Estimated by a model fitted to DFT

crystal, space group, system, method, remark, E(2+/+) - E_VBM [eV]
monoclinic HfO2, P21/c, "Lu on Hf's site next to interstitial vanadium (V, which isn't a vacancy)", estimated DFT-HSE06, shallow levels aren't counted, 2.68